{"compound": "PBr5", "space_group": "Immm", "method": "ML-HSE06", "estimated energy band gap [eV]": 2.15}